Rough figures, taken from calculations and perturbed at random.

The table lists the approximate r2SCAN segregation energy (from the interior of Si) for B in place of Ge or Si at the interface of Ge on Si(110) (1.59×10¹⁴ per cm²) as about -0.4 eV.
Estimated segregation energy (from the interior of Si) for F as an interstitial at the interface of Si0.5Ge0.5 on Si(001) (1.69×10¹⁴ per cm²) (remark: the alloy is an ordered stand-in) (approximate HSE06): about -0.06 eV.
For P in place of N at the interface of In0.25Ga0.75N on GaN(0001) (2.85×10¹⁴ per cm²), the segregation energy (from the interior of In0.25Ga0.75N) at the approximate HSE06 level of theory is about -0.11 eV.
The approximate HSE06 result for the segregation energy (from the interior of AlN) of P substituting for N at the AlN/GaN(0001) heterointerface (2.85×10¹⁴ per cm²) is about -1.41 eV.
Property: segregation energy (from the interior of Si0.5Ge0.5); system: Be in place of Ge or Si at the interface of Si0.5Ge0.5 on Si(110) (1.19×10¹⁴ per cm²) (remark: the alloy is an ordered stand-in); approximate r2SCAN value: 0.00 eV.
If you need the segregation energy (from the interior of Si) for Cl as an interstitial at the interface of Si0.5Ge0.5 on Si(110) (1.19×10¹⁴ per cm²) (remark: the alloy is an ordered stand-in), approximate r2SCAN gives about -0.19 eV.
For the segregation energy (from the interior of GaN) for Sn substituting for Al or Ga at the Al0.25Ga0.75N/GaN(0001) interface (2.85×10¹⁴ per cm²), the approximate r2SCAN value is about 0.03 eV.
The segregation energy (from the interior of Si0.5Ge0.5) that approximate r2SCAN assigns to the lithium interstitial defect at the interface formed by Si0.5Ge0.5 on the (001) face of germanium (1.55×10¹⁴ per cm²) (remark: the alloy is an ordered stand-in) is 0.11 eV.
Our approximate HSE06 estimate of the segregation energy (from the interior of AlAs) for Bi in place of As at the interface of AlAs on GaAs(001) (1.56×10¹⁴ per cm²) is about -0.3 eV.
Estimated segregation energy (from the interior of Si) for Cu as an interstitial at the interface of Si0.5Ge0.5 on Si(001) (1.69×10¹⁴ per cm²) (remark: another sort of site lies lower; the alloy is an ordered stand-in) (approximate r2SCAN): -0.06 eV.
